ML-r2SCAN+rVV10 with HSE06 band edges predicts that TiO2(110) [P42/mnm] deposited on cubic Ge(100) has a valence band step from Ge to TiO2 of -2.88 eV.

ML-r2SCAN+rVV10 with HSE06 band edges predicts that monoclinic TaON(100) deposited on cubic MgS(100) has a valence band step from MgS to TaON of -0.83 eV.

ML-r2SCAN+rVV10 with HSE06 band edges gives rhombohedral NaScO2(0001) deposited on tetragonal HfO2(101) a valence band step from HfO2 to NaScO2 of 4.54 eV.

ML-r2SCAN+rVV10 with HSE06 band edges predicts that orthorhombic LaYO3(100) deposited on cubic Sc2O3(100) has a valence band step from Sc2O3 to LaYO3 of 0.13 eV.